Compound	Space group	System	Theory	Ionization energy [eV]
Li2CeI8	C2/m	(20-1) surface	ML-r²SCAN+rVV10	6.49
C9H11NO4S (021)	#4	-	ML-r²SCAN	6.01
PoO(SeO3)	Ima2	(110) surface	ML-r²SCAN+D4	6.61
KLaTa2O7	P4/mmm	(001) surface	ML-r²SCAN	5.19
GeS2 (001)	#14	-	ML-r²SCAN+rVV10	6.73
SrMgNi(PO4)2	P-1	(01-1) surface	ML-r²SCAN+U	6.94
Pd2KS3 (10-11)	#166	-	ML-r²SCAN	4.32
GeSi4Br2 (0001)	#164	-	ML-r²SCAN+D4	5.03
HfGa2O5 (100)	#14	-	ML-r²SCAN	7.26
Zn2CdCaS4 (102)	#121	-	ML-r²SCAN	5.94
ZnCdMg30O32 (102)	#123	-	ML-PBEsol	4.64
SnIn2CaP4 (102)	#121	-	ML-r²SCAN+rVV10	5.12
AlAgS2 (0001)	#166	-	ML-r²SCAN	4.53
Tl3GdBr6	C2	(20-1) surface	ML-r²SCAN+rVV10	6.42
Ba3Sc2O6	R-3c	(11-20) surface	ML-r²SCAN	3.47
Ca3As2 (111)	#206	-	ML-r²SCAN+rVV10	3.57